Output of a DFT surrogate (not first-principles results):

With ML-DFT-r2SCAN, we obtain for a (20-21)-oriented hexagonal SrPd6Si3As surface (space group P-6m2, #187) an adsorption energy of OH by r2SCAN of -1.36 eV.

Calculations on a-Ga0.88Ta0.12O1.62 with ML-DFT-HSE06 (remark: a learned potential made the glass) yield a predicted gap with tail states of 4.34 eV.